# Surrogate-model predictions for possibly hypothetical materials (not calculations)

We ran ML-r2SCAN on La2Pd3Al9 (No. 15) and found that its absorptive part ε2 of the complex permittivity for 633 nm light is 30.
We ran ML-r2SCAN on ScRh4B4 (P42/n) (remark: probably metallic, and in good metals electrons carry most of the heat) and found that its minimum phonon thermal conductivity is 1.4 W m-1 K-1.
We ran ML-r2SCAN on Na2Cu2Zr3S8 (No. 12) and found that its phonon free energy at 100 K is 33 meV/atom.
When NaPO3 (P21/c) is calculated with ML-r2SCAN, the universal elastic anisotropy index is 0.9.
We ran ML-r2SCAN on Co4Ga5 (C2/m) and found that its interband contribution to ε2 at 3 eV is 13.
We ran ML-r2SCAN on Ta4AlC2P (No. 187) and found that its reflectance at the dip is 45 %.
When BaIrHf2Ga4 (No. 166) is calculated with ML-r2SCAN, the unscreened plasma energy (minimum over polarisation directions) is 1.5 eV.
We ran ML-r2SCAN on Sc6Zn2Bi (Immm) and found that its interband contribution to ε2 at 5 eV is 7.4.